Machine-learning estimates, not calculations

P-6m2 TaN(10-10) on Im-3m Cr(111) by surrogate r2SCAN+rVV10 → work of separation 3.31 J/m²
hexagonal Zr(10-11)/cubic ScS(100) stack by surrogate r2SCAN+rVV10 → work of separation 1.88 J/m²
bct In(101)/SnSe(010) [Cmcm] stack by surrogate r2SCAN+rVV10 (remark: this method failed a lab check: work of separation) → work of separation 0.58 J/m²
trigonal PtSe2(0001)/hexagonal SrAg5(0001) stack by surrogate r2SCAN+rVV10 → work of separation 1.12 J/m²
TiAl(101)–GaPO4(01−12) interface by surrogate r2SCAN+rVV10 (remark: this method failed a lab check: a work of adhesion's change between two substrates) → work of separation 1.95 J/m²
tetragonal Ba2ZrO4(001)/α-BaCu2Se2(100) stack by surrogate r2SCAN+rVV10 → work of separation 1.24 J/m²
hexagonal YGa2(11-20)/cubic Mo3Si(100) stack by surrogate r2SCAN+rVV10 → work of separation 3.39 J/m²
trigonal Ti6O(10-10)/rhombohedral GaBO3(10-11) stack by surrogate r2SCAN+rVV10 (remark: this method failed a lab check: work of separation) → work of separation 3.02 J/m²
P2/c ScTaO4(110) on Pna21 CdP2(100) by surrogate r2SCAN+rVV10 → work of separation 0.5 J/m²
cubic AuZn(100)/tetragonal CoSn2(100) stack by surrogate r2SCAN+rVV10 → work of separation 1.98 J/m²
Mg(0001)–NaCl(110) interface by surrogate r2SCAN+rVV10 (remark: this method failed a lab check: a work of adhesion's change between two substrates) → work of separation 0.33 J/m²
B2 NdZn(100)/tetragonal TlInTe2(211) stack by surrogate r2SCAN+rVV10 (remark: this method failed a lab check: work of separation) → work of separation 1.74 J/m²
cubic CoSi2(110)/MgCu2-type YPt2(111) stack by surrogate r2SCAN+rVV10 → work of separation 3.43 J/m²
B2 NdCd(110)/monoclinic CuAl(10-1) stack by surrogate r2SCAN+rVV10 → work of separation 2.3 J/m²
fcc Cu(110)/face-centered cubic Th(100) stack by surrogate r2SCAN+rVV10 → work of separation 3.23 J/m²
Pm-3m SrHg(100) on Pm-3m CsAu(110) by surrogate r2SCAN+rVV10 (remark: this method failed a lab check: work of separation) → work of separation 0.88 J/m²
inverse perovskite Ti3InN(111)/face-centered cubic Th(111) stack by surrogate r2SCAN+rVV10 → work of separation 2.79 J/m²
cubic HfB12(111)/cubic YIr2(111) stack by surrogate r2SCAN+rVV10 → work of separation 5.61 J/m²
tetragonal NbP(001)/cubic MgAu(111) stack by surrogate r2SCAN+rVV10 → work of separation 2.97 J/m²
body-centered cubic Mo(110)/cubic GaAs(110) stack by surrogate r2SCAN+rVV10 (remark: this method failed a lab check: work of separation) → work of separation 2.67 J/m²
hexagonal Hf5Al3N(10-10)/hexagonal Ru(10-10) stack by surrogate r2SCAN+rVV10 → work of separation 5.06 J/m²
R-3 Mo3Te4(01-12) on P2/c ScTaO4(110) by surrogate r2SCAN+rVV10 (remark: this method failed a lab check: work of separation) → work of separation 0.55 J/m²
cubic NaBr(110)/B3 BeTe(110) stack by surrogate r2SCAN+rVV10 → work of separation 0.58 J/m²
hexagonal PbI2(0001) [4H polytype]/B3 BeTe(110) stack by surrogate r2SCAN+rVV10 → work of separation 0.16 J/m²